Estimates, from a fitted model

# ML-estimated Debye θ [K]; ML-estimated mean atomic volume [Å³]; ML-estimated thermal conductivity [W/(cm K)]
Na5Ga16Ir10 (P6_3/m) = 272, 16.9, 0.118
ZrAgAsO = 280, 16.1, 0.0236
V0.9Zr0.1 = 341, 14.8, 0.127
HgIr = 197, 16.6, 0.375
NdGaPt2 = 220, 19.4, 0.176
GdCuGe (P6/mmm) = 300, 19.6, 0.112
Pb0.9Sn0.1Se0.2Te0.8 = 172, 32, 0.0117
Fe0.63Ni0.128Pt0.192Co0.05 = 314, 12.8, 0.261